Machine-learning estimates, not calculations

crystal  theory  remark  W_sep [J/m2]
Co2B(211) covered by In(001)  ML-predicted r2SCAN+rVV10  -  2.38
Nd2S3(101) covered by ZrRu(110)  ML-predicted r2SCAN+rVV10  this method failed a lab check: work of separation  1.77
Bi2Al4O9(001) covered by ScAs(100)  ML-predicted r2SCAN+rVV10  this method failed a lab check: work of separation  0.95
P-43m Cu3TaTe4(110) on Fd-3m ZnGa2O4(110)  ML-predicted r2SCAN+rVV10  -  0.99
Pm-3m HoTl(110) on Pnma Rb2ZnCl4(010)  ML-predicted r2SCAN+rVV10  this method failed a lab check: work of separation  0.57
Cu3VS4(100) covered by TaIr3(100)  ML-predicted r2SCAN+rVV10  this method failed a lab check: work of separation  2.08
YNi2(111) covered by LiGa(111)  ML-predicted r2SCAN+rVV10  -  2.34
Ca(100) covered by NiSi(001)  ML-predicted r2SCAN+rVV10  -  2.17
Cu2S(100) covered by TiW(110) [bcc (110)]  ML-predicted r2SCAN+rVV10  this method failed a lab check: work of separation  2.6
Fm-3m Pd(111) on Immm RbO(011)  ML-predicted r2SCAN+rVV10  this method failed a lab check: work of separation  0.66
interface between Ca(001) and B-terminated aluminium diboride-structured YB2(0001)  ML-predicted r2SCAN+rVV10  this method has passed no lab check, and failed one on pairs that react  3.66
I4/mmm TiAl3(001) on Fm-3m CoSi2(111)  ML-predicted r2SCAN+rVV10  -  3.33
Ti2O3(0001) covered by VH2(111)  ML-predicted r2SCAN+rVV10  -  1.8
Cu(100) covered by LaCd(110)  ML-predicted r2SCAN+rVV10  -  2.43
I41md NbAs(001) on P-43m Cu3NbS4(100)  ML-predicted r2SCAN+rVV10  this method failed a lab check: work of separation  2.27
Ir3Si(101) covered by TiRe(100)  ML-predicted r2SCAN+rVV10  -  5.39